- rhombohedral La4Ti3O12(0001)/monoclinic BiSe2(100) heterointerface: ML-r2SCAN+rVV10 with HSE06 band edges valence band offset ΔEv (positive if lower in BiSe2) -1.91 eV
- BeZnSe2 (space group P-4m2): ML-r2SCAN+rVV10 electron effective mass m* 0.253 m0
- monolayer MoSe2 on TiTe2: ML-r2SCAN+rVV10 with HSE06 band edges (remark: this method failed a lab check) Ec − EF at the interface 1.15 eV
- Zn6SeS2O3 (space group Pmm2), Se_i defect: ML-HSE (remark: further charges may be stable) (1+/0) defect level above the top of the valence band 0.66 eV
- Sc4Ti3Ir2Pd7O10 (space group P6_3/mmc): ML-r²SCAN shear modulus G 74 GPa
- PrTa3O9 (space group P2_1/m): ML-r2SCANh (remark: without LO-TO splitting) highest optical phonon frequency at Γ 945 cm⁻¹
- La5FeMo4O15 (space group C2/m): ML-r²SCAN estimated electronic band gap 0.22 eV
- monolayer MoSe2/Cu(110) interface: ML-r2SCAN+rVV10 work of separation without relaxation 1.01 J/m²
- glassy Ga–Ge–S (6 at.% Ga, 20 at.% Ge and 74 at.% S): ML-r2SCAN+D3 (remark: a learned potential made the glass) ΔE_form -0.22 eV per atom
- interface of In0.375Ga0.625As0.75P0.25 with In0.625Al0.25Ga0.125As0.25P0.75 on a (110) Si0.75Ge0.25 substrate: ML-HSE06 + SOC (remark: this method failed a lab check) valence band offset ΔEv (positive if lower in In0.625Al0.25Ga0.125As0.25P0.75) 0.39 eV
- glassy Si–Te–Se (25 at.% Si, 45 at.% Te and 30 at.% Se): ML-r2SCAN+rVV10 (remark: a learned potential made the glass) density 4.21 g/cm³
- Sr2LaMoO5N (space group P1): ML-r²SCAN estimated electronic band gap 2.85 eV